Rough figures, taken from calculations and perturbed at random.

Here the ideal work of separation for rhombohedral RbHoO₂(0001) on orthorhombic KAuO₂(011) is given by approximate r2SCAN+rVV10 as 0.17 J m-2.
For the nickel–vacancy pair moving on the ruthenium sublattice in Ru (P6₃/mmc, hcp), the single-vacancy formation energy expected from approximate r²SCAN is 3.1 eV.
Note on the titanium–vacancy pair moving on the tantalum sublattice in TaC (Fm3̄m, rock-salt) (remark: The lowest form has the vacancy as far from the guest as the definition allows, so they may repel, and be kept together only by the definition): highest transition state energy for dopant hopping with approximate r²SCAN is 4.4 eV.
Approximate HSE06 | S in place of Ge or Si at the interface of Si0.5Ge0.5 on Si(001) (1.69×10¹⁴ per cm²) (remark: the alloy is an ordered stand-in) | segregation energy from bulk Si₀.₅Ge₀.₅ | about -0.04 eV
In the case of Zn on Ga's site next to Zn on Ga's site in zinc-blende GaP (F-43m), the pairing energy (neutral defects, energy released on pairing) from approximate HSE06 is 1.07 eV.
Question: For the Si₀.₇₅Ge₀.₂₅/Si(001) interface (remark: the alloy is an ordered stand-in), what is the valence band offset ΔE_v (positive if lower in Si) in approximate HSE06? Answer: about 0.13 eV.
Checked the approximate r²SCAN segregation free energy at grain boundaries (ΔF_seg) for zirconium in copper at 500 K and got -1.2 eV.
With exchange and correlation described by approximate r²SCAN, the pairing energy ((Ca_Ga–Cd_Ga)[0] from Ca_Ga[0] + Cd_Ga[0], energy released on pairing) for calcium substituting for gallium complexed with cadmium substituting for gallium in alpha-GaN is about 0.3 eV.
For C on Ge's site next to interstitial F in diamond-cubic Ge (Fd-3m), the pairing energy (E_F at the VBM, energy released on pairing) expected from approximate HSE06 is about 0.43 eV.
The predicted change in the band offsets of AlN relative to GaN for In_Al or In_Ga at the AlN/GaN(0001) interface (2D concentration of 0.71×10¹⁴ atoms per cm²), using approximate r²SCAN, is -0.05 eV.
As for carbon substituting for silicon complexed with titanium substituting for silicon in β-Si₃N₄, the transition level ε(-1/-2) measured from the VBM with approximate r²SCAN comes out at about 3.37 eV.
Estimated conduction band offset ΔE_c (positive if lower in Sr₀.₅Pb₀.₅SnO₃) for the Sr₀.₅Pb₀.₅SnO₃–LaScO₃ heterointerface (substrate: LaScO₃(001)) (remark: this method failed a lab check: barrier for electrons) (approximate dielectric-dependent hybrid + SOC): 2.60 eV.
In the case of arsenic substituting for silicon complexed with zirconium substituting for silicon in alpha-quartz SiO₂, the pairing energy (neutral defects, energy released on pairing) from approximate HSE06 is 0.33 eV.
Going by approximate r2SCAN+rVV10, the ideal work of separation for orthorhombic VB(010) on body-centered cubic Ta(100) should be about 4.93 J m-2.
Based on approximate r²SCAN, the energy change on moving the impurity from bulk germanium to the interface for H_i at the Ge/Si₀.₂₅Ge₀.₇₅(001) heterointerface (2D concentration of 1.59×10¹⁴ atoms per cm²) (remark: the alloy is an ordered stand-in) is estimated at -0.1 eV.
For the pairing energy ((Al_Hf–Ga_Hf)[-2] from Al_Hf[-1] + Ga_Hf[-1], energy released on pairing) of aluminum substituting for hafnium complexed with gallium substituting for hafnium in HfZrO₄ (Pc, ordered alloy phase), approximate PBE0 yields 0.0 eV.
In this work, the substitutional impurity energy on the silicon site in the second atomic plane of Si₀.₇₅Ge₀.₂₅, referenced to the principal interface site for Te substituting for Ge or Si at the Si/Si₀.₇₅Ge₀.₂₅(001) interface (2D concentration of 1.66×10¹⁴ atoms per cm²) (remark: the alloy is an ordered stand-in) at the approximate r²SCAN level is about 0.04 eV.
Note on the Sn-ended Zr₂SnC(0001)/Pb(111) interface: ideal work of separation with approximate r2SCAN+rVV10 is 1.06 J m-2.
